At the ML-r2SCAN level, the (130) surface of KErZnO3 in Cmcm (from the bulk band edges) (remark: 4f levels left out) shows an ionization energy of 4.6 eV.

According to ML-HSE06, the (01-12) surface of Ca3MgSnTe5 in R-3m (from the bulk band edges) has an ionization energy of 4.4 eV.

At the ML-HSE06 level, the (001) tetragonal O2Zr surface in #87 (from the bulk band edges) shows an ionization energy of 8.3 eV.

At the ML-r2SCAN level, the (112) monoclinic As2CaO8Si surface in #12 (from the bulk band edges) shows an ionization energy of 8.4 eV.

At the ML-HSE06 level, the (10-10) surface of Ba3ScRhO6 in R-3c (from the bulk band edges) shows an ionization energy of 3.5 eV.

According to ML-r2SCAN, the (100) orthorhombic NbO8Se2Y surface in #64 (from the bulk band edges) has an ionization energy of 7.1 eV.

According to ML-r²SCAN+rVV10, the (001) tetragonal CdSe2Sr surface in #115 (from the bulk band edges) has an ionization energy of 5.9 eV.

According to ML-r²SCAN+rVV10, the (107) tetragonal Se4TeZn5 surface in #119 (from the bulk band edges) has an ionization energy of 5.7 eV.

At the ML-HSE06 level, the (110) orthorhombic MgTe2Zn surface in #26 (from the bulk band edges) shows an ionization energy of 6.0 eV.

According to ML-r²SCAN+U+rVV10, the (001) orthorhombic ClOTi surface in #59 (from the bulk band edges) has an ionization energy of 6.1 eV.

At the ML-HSE06 level, the (11-1) monoclinic Ge2O6Sn surface in #15 (from the bulk band edges) shows an ionization energy of 9.7 eV.

At the ML-r2SCAN level, the (010) orthorhombic Al2O5Si surface in #55 (from the bulk band edges) shows an ionization energy of 8.9 eV.